Surrogate-model predictions for possibly hypothetical materials (not simulated directly)

When tetragonal KAlF4 (P4/mmm, #123) is calculated with ML-r²SCAN+U, the hole effective mass mp* is 4.8 m_e.

When orthorhombic AgAsSe3 (Cmce, #64) is calculated with ML-r²SCAN+rVV10, the hole effective mass mp* is 0.90 m_e.

When cubic Cs2TlRuF6 (Fm-3m, #225) is calculated with ML-r2SCAN meta-GGA, the hole effective mass mp* is 35 m_e.

When monoclinic MgErCl4 (P2_1, #4) is calculated with ML-r²SCAN+U+rVV10, the hole effective mass mp* is 5.1 m_e.